{"compound": "Bi₄Ni₄Zr₃", "space_group": "I-42m, #121", "system": "zirconium monovacancy", "method": "ML-r2SCAN with HSE06 band edges", "remark": "further charges may be stable", "(0/+) donor level above the valence band [eV]": 0.22}